# Properties predicted by machine learning for real and hypothetical materials (not calculations)

Within ML-r2SCAN+rVV10, Lu2IrIn(100) surface (Fm-3m) is found to have a work function φ of 3.61 eV.
Within ML-r²SCAN, Sr2IrAl2(110) surface (C2/c) is found to have a work function φ of 2.29 eV.
Within ML-r2SCAN+U+rVV10, TiMnAsRhF9 (Fddd) is found to have a formation energy of -2.58 eV/atom.
TiPdCu4 (F-43m) was studied in ML-r²SCAN, where its bulk elastic modulus equals 174 GPa.
Within ML-GGA-PBEsol, Pt7SnP2 (I4/mmm) is found to have a room-temperature resistivity of 28.2 μΩ·cm.
Cr2Se2ICl (Imm2) was studied in ML-r2SCAN+rVV10, where its formation energy equals -0.94 eV/atom.
Sr2Y2Se5(001) surface (P21/m) (from the bulk band edges) was studied in ML-r²SCAN, where its valence band maximum below the vacuum level equals 4.84 eV.
Within ML-GGA-PBEsol, Y2Cd3Si (P21/c) is found to have a shear modulus of 37.3 GPa.
Within an ML model of the study of adsorption in HSE06+D4 (starting from r2SCAN's structures), TaSn2(110) surface (I4/mcm) is found to have an adsorption energy ΔE_F calculated with HSE06+D4 of -1.76 eV.
Within an ML model of the study of a defect (r2SCAN, against HSE06's band edges), Ni on Cu's site in Cu2ZnGeTeS3 (Cm) (remark: further charges may be stable) is found to have an energy of formation of the defect with the Fermi energy at the gap centre, in the growth limit that favours it of 0.68 eV.
BaScAgTe3 (Cmcm) was studied in ML-r2SCAN and r2SCAN+rVV10, where its ε_∞ equals 9.3.
Within ML-r²SCAN, MgV4C5 (I4/m) is found to have a r2SCAN plasma frequency of 3.71 eV.
Sc5P2 (C2/c) was studied in ML-r²SCAN, where its room-temperature resistivity equals 186 μΩ·cm.
Within ML-r2SCAN+rVV10, C12H10P2O5Pb (Cc) is found to have an electron effective mass m* of 4.2 m_0.
Within ML-DD-RSH-CAM, a C dopant on a P site (CP) in Ag3Sn2Ge3P6 (I-43m) (remark: further charges may be stable) is found to have an acceptor ionization energy (0/−) of 0.01 eV.
Within ML-HSE, Mg4O3S(120) surface (Pmn21) (from the bulk band edges) is found to have a valence band maximum below the vacuum level of 6.35 eV.
Within ML-r2SCAN+U, the (10-2) surface of Na4In2O5 (P21/c) (from the bulk band edges) is found to have a valence band maximum below the vacuum level of 4.42 eV.
Within ML-r²SCAN, Cu2FeSnSe4 (Pmn21) is found to have an ε_∞ of 12.7.
ScNi2 on Si(001) was studied in ML-r²SCAN, where its interfacial energy per unit area (γ_int) equals -0.25 J m⁻².
the InxGa1−xP (x = 0.9375)–AlAs1−xSbx (x = 0.75) heterointerface on InP(001) was studied in ML-HSE06+SOC (remark: this method failed a lab check), where its conduction band lineup (second layer measured from the first layer) equals 0.60 eV.
Sr2Ni3PtGe4 (P-4m2) was studied in ML-r²SCAN, where its plasma energy equals 4.57 eV.
Within an ML model of a dielectric-dependent hybrid+SOC, the β-Ga2O3–β-AlxIn1−xGaO3 (x = 0.5) heterointerface on β-AlGaO3(−201) (remark: this method failed a lab check) is found to have a valence band lineup (first layer measured from the second layer) of -0.47 eV.
Within ML-r2SCAN+rVV10, SrAg2ZrCl8 (P-1) is found to have a formation energy of -1.81 eV/atom.
Sr3Ho2Ni2PtO10 (P1) was studied in ML-HSE, where its ε_∞ equals 4.23.